Values estimated by a neural network for real and hypothetical materials:

ML-DFT (r2SCAN) gives a TaSi₂/GaN(10-10) stack an interfacial energy of 1.91 J m-2.
ML-DFT (r2SCAN) gives TaN on AlAs(001) an interfacial energy of -0.81 J m-2.
ML-DFT (r2SCAN) gives a TiOs/InAs(001) stack an interfacial energy of 0.96 J m-2.
ML-DFT (r2SCAN) predicts that a WSi₂/ZnS(110) stack has an interfacial energy of 2.03 J m-2.
ML-DFT (r2SCAN) predicts that a Ti₃SiC₂/Cd₂SeTe(110) stack has an interfacial energy of -0.98 J m-2.
ML-DFT (r2SCAN) predicts that an ErH₂/GaSb(110) stack has an interfacial energy of 0.41 J m-2.
ML-DFT (r2SCAN) predicts that a ZrNi₂Ga/GaN(0001) stack has an interfacial energy of 0.98 J m-2.
ML-DFT (r2SCAN) predicts that Co2Si on In2AsP(001) has an interfacial energy of 1.37 J m-2.
ML-DFT (r2SCAN) predicts that a Ti₂In₅/AlGaN₂(0001) stack has an interfacial energy of 0.76 J m-2.
ML-DFT (r2SCAN) predicts that an YNi₃/Si(111) stack, with interfacial Sn has an interfacial energy of -0.40 J m-2.
ML-DFT (r2SCAN) predicts that an AuSn/H-terminated diamond(110) stack has an interfacial energy of -0.35 J m-2.
ML-DFT (r2SCAN) predicts that a Nb₂Se₃/AlGaN₂(0001) stack has an interfacial energy of 1.40 J m-2.
ML-DFT (r2SCAN) gives a Ni₂B/AlGaN₂(0001) stack an interfacial energy of 2.04 J m-2.
ML-DFT (r2SCAN) gives a CuGa₂/ZnTe(001) stack an interfacial energy of 0.63 J m-2.
ML-DFT (r2SCAN) gives a Ru/AlGaAs₂(001) stack an interfacial energy of 1.40 J m-2.
ML-DFT (r2SCAN) predicts that Ga on c-BN(001) has an interfacial energy of 4.28 J m-2.
ML-DFT (r2SCAN) gives a Ti₃AlC₂/CdTe(001) stack an interfacial energy of -0.79 J m-2.
ML-DFT (r2SCAN) gives an YZn₁₂/ZnTe(110) stack an interfacial energy of 0.76 J m-2.
ML-DFT (r2SCAN) predicts that a VNi₂Ga/N-terminated diamond(001) stack has an interfacial energy of 2.85 J m-2.
ML-DFT (r2SCAN) predicts that an Er₂Pt/Ge(001) stack has an interfacial energy of -0.61 J m-2.
ML-DFT (r2SCAN) gives a Ni₅Ga₃/In₂AsP(110) stack an interfacial energy of 0.91 J m-2.
ML-DFT (r2SCAN) predicts that NbIr3 on ZnO(10-10) has an interfacial energy of 1.94 J m-2.
ML-DFT (r2SCAN) gives a Fe₅Si₃/Si(110) stack an interfacial energy of 1.78 J m-2.
ML-DFT (r2SCAN) gives a PdGa/β-Ga₂O₃(001) stack an interfacial energy of 1.52 J m-2.
ML-DFT (r2SCAN) gives CuTe on Ge(110) an interfacial energy of 0.47 J m-2.
ML-DFT (r2SCAN) predicts that a SrSi/c-BN(001) stack has an interfacial energy of 3.62 J m-2.
ML-DFT (r2SCAN) predicts that a Nb₃Ge/ZnO(000-1) stack has an interfacial energy of -1.54 J m-2.
ML-DFT (r2SCAN) predicts that a V₃Pd/Ge(111) stack has an interfacial energy of 0.33 J m-2.
ML-DFT (r2SCAN) predicts that a V₃Si/CdTe(110) stack has an interfacial energy of 1.30 J m-2.
ML-DFT (r2SCAN) predicts that a LaCu₂/ZnO(000-1) stack has an interfacial energy of -3.66 J m-2.
ML-DFT (r2SCAN) gives a Pd₂B/CdTe(001) stack an interfacial energy of 0.59 J m-2.
ML-DFT (r2SCAN) predicts that a HfGa₃/InGaAs₂(110) stack has an interfacial energy of 0.90 J m-2.